* Ti4Ni3Pt2 (C2/m): ML-DFT-r2SCAN reflectance (550 nm) 53 %
* BaBiGaO$_4$ (Cmcm): ML-r²SCAN shifted to the HSE06 gap + SOC Abbe number 14
* Co$_3$H$_5$Cl$_5$O$_3$Zn (Cc): ML-r²SCAN+rVV10 estimated least direct gap 2.2 eV
* Al2In3Ga4Ge6 (P-1): ML-DFT-r2SCAN cohesive energy with spin-orbit coupling 3.1 eV/atom
* TiMo$_3$Ga$_2$C$_2$ (P3m1): ML-DFT-r2SCAN Curie Weiss temperature 89 K
* MgSc22As15Pd8 (P1): ML-DFT-r2SCAN width of hyperbolic range 0.00 eV
* C2H3AgN4 (C2/c): ML-r²SCAN+rVV10 universal anisotropy index 5
* Pt3CuAg5 (Imm2): ML-r²SCAN+rVV10 interband ε2 (0.75 eV) 37
* Th5Ag2Bi (I4/mcm), neutral Bi vacancy: ML-DFT-r2SCAN change of the net moment by a vacancy 0.00 μB
* C12H11ClO (Cc): ML-r²SCAN+rVV10 shifted to the HSE06 gap birefringence at 589 nm 0.3
* BiGa$_2$O$_4$(OH) (P3$_1$): ML-DFT-r2SCAN transverse sound speed 2.5 km/s
* Sr$_3$Mg$_2$Ga$_4$ (C2/m): ML-DFT-r2SCAN bulk over shear modulus 1.5